# Surrogate-model predictions for possibly hypothetical materials

Compound & Method & Valence offset (film less substrate) [eV] \\
\hline
Pm-3m Ca3BiN(110) on Cmc21 Sr2Nb2O7(010) & ML-r2SCAN+rVV10 with HSE06 band edges & 4.17 \\